Surrogate-model predictions

When Pm-3n V3Si(110) on Pm-3m CsCl(110) is calculated with ML-predicted r2SCAN+rVV10 (remark: this method failed a lab check: work of separation), the work of separation is 0.7 J/m².
When Pnma PbBr2(001) on I-42d CaGeN2(101) is calculated with ML-predicted r2SCAN+rVV10, the work of separation is 1 J/m².
We ran ML-predicted r2SCAN+rVV10 on P6222 NbSi2(0001) on P63/mmc MoTe2(0001) (remark: this method failed a lab check: work of separation) and found that its work of separation is 0.9 J/m².
When a film of α-W(100) on β-Ta₂N(0001) is calculated with ML-predicted r2SCAN+rVV10, the work of separation is 6 J/m².
When I4mm BaSrTi2O6(100) [perovskite (110)] on Pnma SrHfO3(001) is calculated with ML-predicted r2SCAN+rVV10, the work of separation is 2.9 J/m².
When a film of hexagonal NbN(10-11) on tetragonal MgH₂(110) is calculated with ML-predicted r2SCAN+rVV10 (remark: this method failed a lab check: work of separation), the work of separation is 2.2 J/m².
We ran ML-predicted r2SCAN+rVV10 on a film of L10 NbIr(101) on cubic YPt₃(100) and found that its work of separation is 4.7 J/m².
We ran ML-predicted r2SCAN+rVV10 on a film of bcc V(110) on wurtzite CuI(11-20) (remark: this method failed a lab check: work of separation) and found that its work of separation is 1.8 J/m².